Machine-learning estimates, not calculations

Zr(10-11) [P6<sub>3</sub>/mmc]/Ga<sub>2</sub>Te<sub>5</sub>(121) [I4/m] / estimated r2SCAN+rVV10 (remark: this method failed a lab check: work of separation) / work of separation W<sub>sep</sub>: 2.94 J/m^2
Zn<sub>2</sub>SnO<sub>4</sub>(010) [Imma] [spinel (110)]/BaCeO<sub>3</sub>(001) [Pnma] / estimated r2SCAN+rVV10 / work of separation W<sub>sep</sub>: 1.84 J/m^2
P63/mmc MnBi(10-10) on Im-3m Ta(110) / estimated r2SCAN+rVV10 / work of separation W<sub>sep</sub>: 2.43 J/m^2
Cu<sub>3</sub>Sn(001) [Pmmn]/Ni<sub>2</sub>In<sub>3</sub>(01-11) [P-3m1] / estimated r2SCAN+rVV10 / work of separation W<sub>sep</sub>: 1.77 J/m^2
P42/mnm RuO2(100) on Fm-3m VH2(111) / estimated r2SCAN+rVV10 / work of separation W<sub>sep</sub>: 3.02 J/m^2
Au(110) [Fm-3m]/Hf<sub>2</sub>S(0001) [P6<sub>3</sub>/mmc] / estimated r2SCAN+rVV10 / work of separation W<sub>sep</sub>: 4.07 J/m^2
WC(11-20) [P-6m2]/Ir(110) [Fm-3m] / estimated r2SCAN+rVV10 / work of separation W<sub>sep</sub>: 5.84 J/m^2
Mg(0001) [P6<sub>3</sub>/mmc]/Pt<sub>2</sub>Si(112) [I4/mmm] / estimated r2SCAN+rVV10 / work of separation W<sub>sep</sub>: 2.82 J/m^2
TiS<sub>2</sub>(0001) [P-3m1]/Na<sub>2</sub>S(111) [Fm-3m] / estimated r2SCAN+rVV10 / work of separation W<sub>sep</sub>: 0.4 J/m^2
I4/mcm Ta5Si3(110) on Ama2 Sr2SnS4(100) / estimated r2SCAN+rVV10 (remark: this method failed a lab check: work of separation) / work of separation W<sub>sep</sub>: 2.21 J/m^2
SmRh(110) [Pm-3m]/LaS(100) [Fm-3m] / estimated r2SCAN+rVV10 / work of separation W<sub>sep</sub>: 1.51 J/m^2
Sn(100) [I4<sub>1</sub>/amd]/Zr<sub>3</sub>AlN(021) [Cmcm] / estimated r2SCAN+rVV10 / work of separation W<sub>sep</sub>: 2.62 J/m^2
Fm-3m Pt(110) on R-3m PtCoO2(0001) / estimated r2SCAN+rVV10 / work of separation W<sub>sep</sub>: 4.85 J/m^2
Ga(010) on ReB2(10−10) (rhenium diboride structure) / estimated r2SCAN+rVV10 (remark: this method has passed no lab check, and failed one on pairs that react) / work of separation W<sub>sep</sub>: 3.13 J/m^2
HfH<sub>2</sub>(101) [I4/mmm]/BaWO<sub>4</sub>(101) [I4<sub>1</sub>/a] / estimated r2SCAN+rVV10 (remark: this method failed a lab check: work of separation) / work of separation W<sub>sep</sub>: 0.68 J/m^2
Co<sub>2</sub>Si(101) [Pnma]/RbAgO(110) [I4/mmm] / estimated r2SCAN+rVV10 (remark: this method failed a lab check: work of separation) / work of separation W<sub>sep</sub>: 0.95 J/m^2
Pnnm In4Te3(010) on I-42d CuInTe2(110) / estimated r2SCAN+rVV10 / work of separation W<sub>sep</sub>: 0.38 J/m^2
P-6m2 ZrTe(10-10) on I-4 Zr3Te(110) / estimated r2SCAN+rVV10 / work of separation W<sub>sep</sub>: 2.31 J/m^2
BaNbO<sub>3</sub>(100) [Pm-3m]/Na(100) [Im-3m] / estimated r2SCAN+rVV10 / work of separation W<sub>sep</sub>: 1.01 J/m^2
PtSb(10-10) [P6<sub>3</sub>/mmc]/B(11-20) [R-3m] / estimated r2SCAN+rVV10 (remark: this method failed a lab check: work of separation) / work of separation W<sub>sep</sub>: 2.06 J/m^2
V<sub>5</sub>Si<sub>3</sub>(101) [I4/mcm]/YbPd(110) [Pm-3m] / estimated r2SCAN+rVV10 / work of separation W<sub>sep</sub>: 2.79 J/m^2
Ca<sub>2</sub>GeO<sub>4</sub>(100) [Pnma]/Pr<sub>2</sub>O<sub>2</sub>S(0001) [P-3m1] / estimated r2SCAN+rVV10 / work of separation W<sub>sep</sub>: 0.93 J/m^2
Mg<sub>2</sub>GeO<sub>4</sub>(111) [Fd-3m]/Ba<sub>5</sub>Nb<sub>4</sub>O<sub>15</sub>(0001) [P-3m1] / estimated r2SCAN+rVV10 / work of separation W<sub>sep</sub>: 2.02 J/m^2
ZrAl<sub>3</sub>(001) [I4/mmm]/FeB(210) [Pnma] / estimated r2SCAN+rVV10 / work of separation W<sub>sep</sub>: 3.42 J/m^2